# Learned estimates of DFT results

## (SH4)2MnC(P2C7) (P4bm)
ML-r2SCAN+U+rVV10 results
hole mass: 11.3 m_e

## Hf3TaIn2 (P4/mmm), (110) surface
ML-r²SCAN results
adsorption energy of OH by r2SCAN: -2.38 eV

## K$_{0.5}$Ag$_{0.5}$SbO$_{3}$/NaNbO$_{3}$ interface grown on NaTaO$_{3}$(001)
an ML model of a dielectric-dependent hybrid with spin–orbit coupling results
remark: this method failed a lab check
electron barrier from the first layer into the second: 1.73 eV

## triclinic Ca$_{5}$Ti$_{2}$Se$_{3}$N$_{4}$ (P1), vacancy on the N sublattice (V$_{\mathrm{N}}$), at the allowed chemical potentials that minimize its formation energy
ML-r2SCAN with HSE06 band edges results
remark: further charges may be stable
formation energy with Fermi level in mid gap: 0.37 eV

## triclinic C$_{5}$H$_{5}$O$_{4}$Cl (P$\bar{1}$), Cl-on-C antisite defect (Cl$_{\mathrm{C}}$), at the allowed chemical potentials that minimize its formation energy
ML-r2SCAN with HSE06 band edges results
remark: further charges may be stable
formation energy with Fermi level in mid gap: 2.30 eV

## LuS (100)/AuSn (10$\bar{1}$0) junction
ML-r2SCAN+rVV10 results
remark: this method failed a lab check
work of separation: 1.44 J/m²

## LaRh$_{3}$/InGaAs$_{2}$ (110) interface
ML-r²SCAN results
interface energy: -0.42 J/m²

## hexagonal W$_{5}$Ge$_{3}$ (P6$_{3}$/mcm), (10$\bar{1}$0)-oriented surface
ML-GGA-PBEsol results
work function: 4.77 eV

## LaAsTe (100) on top of SnO$_{2}$ (100)
ML-r2SCAN+rVV10 with HSE06 band edges results
valence offset (film less substrate): 3.56 eV

## fluorite-structured PbF$_{2}$ (110) with a Mg (0001) overlayer
ML-r2SCAN+rVV10 with HSE06 band edges results
electron barrier: 1.61 eV

## hexagonal Sc$_{3}$PtAuIn$_{3}$ (P$\bar{6}$)
ML-r²SCAN results
plasma frequency: 3.94 eV

## Cs2Na4Mg2O5 (P42/mnm), Au on Mg's site, in the growth that favours it most
ML-r2SCAN with HSE06 band edges results
remark: further charges may be stable
formation energy with Fermi level in mid gap: 1.35 eV